# Output of a DFT surrogate

With ML-r²SCAN, we obtain for amorphous 30.6Al₂O₃–44.9SnO₂–19SiO₂–5.4In₂O₃ (mol%) (remark: a learned potential made the glass) a zero-frequency dielectric constant of 10.5.